# A fitted model's guesses for possibly hypothetical materials

When W2BAs in #194 is calculated with ML-r²SCAN, the smallest intraband plasma frequency is 4.5 eV.

When amorphous Fe75W13Si7B5 is calculated with ML-r²SCAN (remark: a learned potential made the glass), the mean bond length is 2.59 angstrom.

When ordered Ba0.25Sr1.75Ga2Ag in #15 is calculated with ML-r²SCAN, the interband contribution to ε2 at 3 eV is 8.

When La2SrSe4 in #122 is calculated with ML-HSE, the R (below Eg) is 0.21.

We ran ML-r2SCAN shifted to the HSE06 gap on Rb2CoTe2O6 in #166 and found that its energy at which direct absorption first reaches 10 per micrometre is 4.7 eV.

When C16H20N10O4Se2Zn in #2 is calculated with ML-r2SCAN+SOC, the spin splitting of the valence band is 0.0 meV.

When AlAg2Mg2 in #15 is calculated with ML-r²SCAN, the magnetization M is 0.00 μB/atom.

When Sr3Ga4Fe4Co3Te2O28 in P4mm is calculated with ML-r2SCAN+U, the μ0M is 0.16 T.

When Sc2AlInS6 in P4bm is calculated with ML-r2SCAN shifted to the HSE06 gap, the refractive index at 589 nm for light polarized along c is 2.7.

When Pd5RhLa12 in #12 is calculated with ML-r2SCAN+rVV10, the maximum ρλ over the transport axes is 30 ×10⁻¹⁶ Ω m².

When Ba3Mg6In6Si2W6 in #139 is calculated with ML-r²SCAN, the C13 is 29 GPa.

We ran ML-r2SCAN+rVV10 on Hf3NiSb13As2Ru6 in P-62m and found that its magnetization M is 0.00 μB/atom.